Rough figures, taken from calculations and perturbed at random

Task: estimate the approximate HSE06 result for Mg at a C site paired with Sn on the C site in C (space group Fd-3m).
Answer: transition level above valence band (-1/-2) 5.26 eV

Q: What does approximate HSE06 give for the 1NN complex of one Li atom in place of a host Ga atom with Li at a site normally held by Ga in monoclinic Ga2O3?
A: The transition level above valence band (-1/-3) is 2.1 eV.